Estimates for ideal, clean interfaces

At the surrogate r2SCAN+rVV10 level, LuS(100)/MgCu₂(100) shows an ideal work of separation (W_sep) of 1.6 J/m2.